Surrogate-model predictions

Q: What does ML-r2SCAN+rVV10 give for I41/amd LuVO4(100) on R-3m TlBiS2(0001)?
A: The work of interfacial separation is 0.29 J m⁻².

Q: What does ML-r2SCAN+rVV10 give for a film of D0a Cu<sub>3</sub>Al (100) on hexagonal Zr (10-10)?
A: The work of interfacial separation is 3.43 J m⁻².

Task: estimate the ML-r2SCAN+rVV10 result for a film of trigonal SrZn<sub>2</sub>P<sub>2</sub> (0001) on rhombohedral Ag<sub>3</sub>AsSe<sub>3</sub> (11-20).
Answer: work of interfacial separation 0.74 J m⁻²

Q: What does ML-r2SCAN+rVV10 give for a film of cubic ScPd<sub>3</sub> (111) on monoclinic ScAl<sub>3</sub>N<sub>4</sub> (010) [wurtzite (11-20)] (remark: this method failed a lab check: work of separation)?
A: The work of interfacial separation is 2.09 J m⁻².

Task: estimate the ML-r2SCAN+rVV10 result for Cmc21 Ag2GeS3(100) on I41/amd ScVO4(100).
Answer: work of interfacial separation 0.36 J m⁻²

Q: What does ML-r2SCAN+rVV10 give for a film of tetragonal Nb<sub>5</sub>Se<sub>4</sub> (100) on hexagonal MoC (11-20)?
A: The work of interfacial separation is 1.75 J m⁻².

Task: estimate the ML-r2SCAN+rVV10 result for I4/mcm CuAl2(110) on Pm-3m CuAu3(111).
Answer: work of interfacial separation 2.79 J m⁻²

Task: estimate the ML-r2SCAN+rVV10 result for a film of hexagonal AuSn (0001) on cubic LaCd (111).
Answer: work of interfacial separation 3.11 J m⁻²